{"compound": "cesium zirconium chloride (100)/indium oxide (100) interface", "method": "ML-r2SCAN+rVV10", "remark": "this method failed a lab check", "W_sep [J m⁻²]": 0.70}
{"compound": "bismuth oxychloride (001)/SrGeTeO6(0001) interface", "method": "ML-r2SCAN+rVV10", "remark": "this method failed a lab check", "W_sep [J m⁻²]": 0.24}
{"compound": "Pm-3n Mo3Ga(110) on P42/mnm CrO2(100)", "method": "ML-r2SCAN+rVV10", "remark": "this method failed a lab check", "W_sep [J m⁻²]": 4.07}
{"compound": "lead telluride (110)/lanthanum oxyorthosilicate (010) interface", "method": "ML-r2SCAN+rVV10", "remark": "this method failed a lab check", "W_sep [J m⁻²]": 0.57}
{"compound": "aluminum(111)/potassium sulfate (001) interface", "method": "ML-r2SCAN+rVV10", "remark": "this method failed a lab check", "W_sep [J m⁻²]": 0.27}
{"compound": "AlGaN2(100) [wurtzite (11-20)]/SrCaGe(001) interface", "method": "ML-r2SCAN+rVV10", "remark": "this method failed a lab check", "W_sep [J m⁻²]": 1.53}
{"compound": "zirconium digermanide (021)/indium monotelluride (100) interface", "method": "ML-r2SCAN+rVV10", "remark": "this method failed a lab check", "W_sep [J m⁻²]": 0.90}
{"compound": "Cmcm YGe3(010) on P42/mnm MoO2(100)", "method": "ML-r2SCAN+rVV10", "remark": "this method failed a lab check", "W_sep [J m⁻²]": 2.55}
{"compound": "R-3m MoB2(01-12) on Fm-3m Cu(111), fit 4", "method": "ML-r2SCAN+rVV10", "remark": "this method failed a lab check", "W_sep [J m⁻²]": 3.37}
{"compound": "molybdenum phosphide (0001)/barium stannate (110) interface", "method": "ML-r2SCAN+rVV10", "remark": "this method failed a lab check", "W_sep [J m⁻²]": 2.86}
{"compound": "discandium carbide (0001)/germanium(100) interface", "method": "ML-r2SCAN+rVV10", "remark": "this method failed a lab check", "W_sep [J m⁻²]": 2.85}
{"compound": "beryllium telluride (100)/scandium oxide (110) interface", "method": "ML-r2SCAN+rVV10", "remark": "this method failed a lab check", "W_sep [J m⁻²]": 1.55}
{"compound": "gadolinium aluminate (100)/zinc silicate (11-20) interface", "method": "ML-r2SCAN+rVV10", "remark": "this method failed a lab check", "W_sep [J m⁻²]": 1.80}
{"compound": "iron diselenide (010)/trititanium aluminide (0001) interface, coincidence cell 2", "method": "ML-r2SCAN+rVV10", "remark": "this method failed a lab check", "W_sep [J m⁻²]": 3.18}
{"compound": "P63/mmc Be(0001) on C2/c BiVO4(010)", "method": "ML-r2SCAN+rVV10", "remark": "this method failed a lab check", "W_sep [J m⁻²]": 1.38}
{"compound": "ZrMo2(110)/Ga2AsP(112) [zincblende (110)] interface", "method": "ML-r2SCAN+rVV10", "remark": "this method failed a lab check", "W_sep [J m⁻²]": 3.28}
{"compound": "I4/mmm Ba4As2O(001) on I-42d AgInTe2(001)", "method": "ML-r2SCAN+rVV10", "remark": "this method failed a lab check", "W_sep [J m⁻²]": 0.89}
{"compound": "monoclinic molybdenum ditelluride (001)/bismuth selenide (0001) interface", "method": "ML-r2SCAN+rVV10", "remark": "this method failed a lab check", "W_sep [J m⁻²]": 0.29}
{"compound": "CaTi2O4(001)/NaRhO2(10-14) interface", "method": "ML-r2SCAN+rVV10", "remark": "this method failed a lab check", "W_sep [J m⁻²]": 2.36}
{"compound": "Fm-3m SrSe(100) on F-43m CdSe(100)", "method": "ML-r2SCAN+rVV10", "remark": "this method failed a lab check", "W_sep [J m⁻²]": 0.70}
{"compound": "C2/m SrBi2O4(100) on Fm-3m TiN(100)", "method": "ML-r2SCAN+rVV10", "remark": "this method failed a lab check", "W_sep [J m⁻²]": 0.60}
{"compound": "strontium(0001)/sodium iodide (110) interface", "method": "ML-r2SCAN+rVV10", "remark": "this method failed a lab check", "W_sep [J m⁻²]": 0.39}
{"compound": "magnesium(10-11)/InSbS3(001) interface", "method": "ML-r2SCAN+rVV10", "remark": "this method failed a lab check", "W_sep [J m⁻²]": 1.15}
{"compound": "tin(IV) fluoride (001)/magnesium oxide (100) interface", "method": "ML-r2SCAN+rVV10", "remark": "this method failed a lab check", "W_sep [J m⁻²]": 0.41}
{"compound": "germanium monosulfide (100)/triclinic HZO(001) [baddeleyite (001)] interface", "method": "ML-r2SCAN+rVV10", "remark": "this method failed a lab check", "W_sep [J m⁻²]": 0.59}
{"compound": "P63/mmc Be(10-11) on R3m MoS2(0001)", "method": "ML-r2SCAN+rVV10", "remark": "this method failed a lab check", "W_sep [J m⁻²]": 0.47}
{"compound": "strontium hafnate (001)/Bi2TeO5(100) interface", "method": "ML-r2SCAN+rVV10", "remark": "this method failed a lab check", "W_sep [J m⁻²]": 1.00}
{"compound": "silver gallium selenide (101)/strontium dialuminate (001) interface", "method": "ML-r2SCAN+rVV10", "remark": "this method failed a lab check", "W_sep [J m⁻²]": 1.02}
{"compound": "ruthenium aluminide (100)/lanthanum oxyfluoride (001) interface", "method": "ML-r2SCAN+rVV10", "remark": "this method failed a lab check", "W_sep [J m⁻²]": 1.56}
{"compound": "V8N(100)/gallium arsenide (111)A interface, coincidence cell 3", "method": "ML-r2SCAN+rVV10", "remark": "this method failed a lab check", "W_sep [J m⁻²]": 3.13}
{"compound": "Fm-3m Pt(110) on I4122 CdAs2(100), fit 2", "method": "ML-r2SCAN+rVV10", "remark": "this method failed a lab check", "W_sep [J m⁻²]": 2.79}
{"compound": "molybdenum diselenide (0001)/SrAs(10-10) interface", "method": "ML-r2SCAN+rVV10", "remark": "this method failed a lab check", "W_sep [J m⁻²]": 0.61}